{"formula": "WMgBaF7", "sg": "#14", "xc": "ML-r2SCAN+U", "remark": "without LO-TO splitting", "maximum zone-center phonon frequency (no LO-TO splitting) [cm-1]": 588}
{"formula": "KSb2", "sg": "C2/m", "xc": "ML-r2SCAN+rVV10", "remark": "without LO-TO splitting", "maximum zone-center phonon frequency (no LO-TO splitting) [cm-1]": 174}
{"formula": "In32O47Se", "sg": "#160", "xc": "ML-r²SCAN", "remark": "without LO-TO splitting", "maximum zone-center phonon frequency (no LO-TO splitting) [cm-1]": 681}
{"formula": "VCaO3", "sg": "#2", "xc": "ML-r2SCAN+U", "remark": "without LO-TO splitting", "maximum zone-center phonon frequency (no LO-TO splitting) [cm-1]": 772}
{"formula": "RhSbTe", "sg": "#15", "xc": "ML-r²SCAN", "remark": "without LO-TO splitting", "maximum zone-center phonon frequency (no LO-TO splitting) [cm-1]": 222}
{"formula": "W3SrNa12Se12S6", "sg": "#2", "xc": "ML-r²SCAN", "remark": "without LO-TO splitting", "maximum zone-center phonon frequency (no LO-TO splitting) [cm-1]": 462}
{"formula": "MgCo", "sg": "P4/mmm", "xc": "ML-r²SCAN", "remark": "without LO-TO splitting", "maximum zone-center phonon frequency (no LO-TO splitting) [cm-1]": 313}
{"formula": "Sc6TeO12", "sg": "#148", "xc": "ML-r²SCAN", "remark": "without LO-TO splitting", "maximum zone-center phonon frequency (no LO-TO splitting) [cm-1]": 763}